Surrogate-model predictions

Formula  Theory  Remark  Work of separation [J/m²]
germanium (110) with a trimolybdenum silicide (110) overlayer  ML-r2SCAN+rVV10  this method failed a lab check: work of separation  3.92
strontium pyroniobate (010) with a lead fluoride (110) overlayer  ML-r2SCAN+rVV10  -  0.99
I4/mcm V5Si3(110) on I-42d SiO2(001)  ML-r2SCAN+rVV10  this method failed a lab check: work of separation  2.48
cobalt disilicide (111) with a tantalum phosphide (103) overlayer  ML-r2SCAN+rVV10  -  2.2